Estimated by a model fitted to DFT

1. CsS(011) with an InGaO3(0001) overlayer: estimated r²SCAN+rVV10 work of separation 0.59 J/m²
2. Fm-3m PbS(100) on F-43m CdTe(100): estimated r²SCAN+rVV10 work of separation 0.4 J/m²
3. dicalcium silicide (001) with a lithium peroxide (10-10) overlayer: estimated r²SCAN+rVV10 work of separation 1.01 J/m²
4. P63/mmc Nb2GaC(0001) on Pnma YFeO3(110): estimated r²SCAN+rVV10 (remark: this method failed a lab check: work of separation) work of separation 3.18 J/m²
5. gallium arsenide (100) with a Pd4Se(110) overlayer: estimated r²SCAN+rVV10 (remark: this method failed a lab check: work of separation) work of separation 2.57 J/m²
6. trimolybdenum silicide (100) with a hexagonal lanthanum(0001) overlayer: estimated r²SCAN+rVV10 work of separation 3.16 J/m²
7. C-terminated ditungsten carbide (110)–CuZn(110) interface: estimated r²SCAN+rVV10 (remark: this method has passed no lab check, and failed one on pairs that react) work of separation 2.65 J/m²
8. calcium cyanamide (01-12) with a Hf5Te4(100) overlayer: estimated r²SCAN+rVV10 (remark: this method failed a lab check: work of separation) work of separation 0.74 J/m²
9. P63/mmc Co(0001) on Ibam V6Si5(110): estimated r²SCAN+rVV10 work of separation 4.73 J/m²
10. zinc silicon arsenide (110) with a hafnium monosilicide (001) overlayer: estimated r²SCAN+rVV10 (remark: this method failed a lab check: work of separation) work of separation 1.44 J/m²
11. Ta3B2(110) with an YCu5(0001) overlayer: estimated r²SCAN+rVV10 work of separation 3.92 J/m²
12. cubic cadmium sulfide (110) with a potassium magnesium fluoride (110) overlayer: estimated r²SCAN+rVV10 work of separation 0.82 J/m²
13. Fm-3m Pt(111) on Fddd Sc2Se3(001): estimated r²SCAN+rVV10 (remark: this method failed a lab check: work of separation) work of separation 1.65 J/m²
14. Pd3S(001) with an α-W(110) overlayer: estimated r²SCAN+rVV10 work of separation 3.57 J/m²
15. copper indium sulfide (103) with a Pt3Si(11-1) overlayer: estimated r²SCAN+rVV10 (remark: this method failed a lab check: work of separation) work of separation 1.72 J/m²
16. dimolybdenum nitride (100)–zirconium(0001) interface: estimated r²SCAN+rVV10 (remark: this method has passed no lab check, and failed one on pairs that react) work of separation 4.49 J/m²
17. tantalum disulfide (0001) with a Ta2Ni(110) overlayer: estimated r²SCAN+rVV10 work of separation 3.06 J/m²
18. Fmmm Rb2P3(111) on R-3m RbSmSe2(0001): estimated r²SCAN+rVV10 work of separation 0.24 J/m²
19. P63/mmc Dy(10-10) on Fm-3m ScS(100): estimated r²SCAN+rVV10 work of separation 1.45 J/m²
20. sodium(111) with a tetragonal molybdenum dioxide (001) overlayer: estimated r²SCAN+rVV10 work of separation 1.36 J/m²
21. cubic zirconia(110) with a zinc diselenide (110) overlayer: estimated r²SCAN+rVV10 work of separation 0.79 J/m²
22. dysprosium oxytelluride (103) with a Gd2BiO2(103) overlayer: estimated r²SCAN+rVV10 (remark: this method failed a lab check: work of separation) work of separation 1.41 J/m²
23. P42/mnm RuO2(100) on I41/amd HfSiO4(110): estimated r²SCAN+rVV10 (remark: this method failed a lab check: work of separation) work of separation 1.89 J/m²
24. Hf(0001) on Ta2Si(112) (CuAl2 structure): estimated r²SCAN+rVV10 (remark: this method has passed no lab check, and failed one on pairs that react) work of separation 4.31 J/m²